Machine-learning estimates, not calculations

Crystal, Functional, Remark, Work of separation (WoS) [J m-2]
cubic Laves phase PrPt2(100)/cubic zinc selenide (110) interface, ML-estimated r²SCAN+rVV10, this method failed a lab check: work of separation, 1.61